Surrogate-model predictions

Crystal, Symmetry, Case, Method, "Binding energy of the complex (neutral pair from neutral constituents, positive means attraction) [eV]"
monoclinic HfO2, P21/c, W on Hf's site next to interstitial Li, estimated HSE06, 1.06